| formula | functional | VBO (film − the substrate) [eV] |
|---|---|---|
| BAs(111)B/ZrGeO4(112) | ML-r2SCAN+rVV10 with HSE06 band edges | 4.03 |